Calculated results with some random noise added

When the Mg–vacancy complex (Mg(Ga)–V(As)) in gallium arsenide (GaAs) is calculated with approximate HSE06 (remark: v_As can rearrange into a lower defect), the binding energy for Mg(Ga)′ + V(As)^{•} ⇌ (Mg(Ga)-V(As))^{×} (> 0 is attractive) is 0.86 eV.
We ran approximate HSE06 on Ge on In's site next to Mo on In's site in bixbyite In2O3 (Ia-3) and found that its binding energy for neutral pair from neutral constituents (> 0 is attractive) is -1.11 eV.
When the Ga–O complex (Ga(Si)–O(C)) in 4H-silicon carbide is calculated with approximate HSE06, the binding energy for Ga(Si)′ + O(C)^{•} ⇌ (Ga(Si)-O(C))^{×} (> 0 is attractive) is 0.86 eV.